C$_9$H$_{11}$F$_3$N$_2$O$_3$ (P$\bar{1}$, #2) / ML-r2SCAN+rVV10 / electron effective mass 7.7 m₀
LiLa$_3$O$_5$ (Pna2$_1$, #33) / ML-r2SCAN meta-GGA / ε$_s$ 26.6
HfTaRu$_2$ (Fm$\bar{3}$m, #225), (221) slab / ML-r2SCAN meta-GGA / electron work function 3.89 eV
melt-quenched amorphous Si–La–Al–Y–O–N (18.8 at.% Si, 10.2 at.% La, 6.7 at.% Al, 3.5 at.% Y, 45.5 at.% O and 15.2 at.% N) / an ML model of a learned potential / ρ 4.12 g/cm3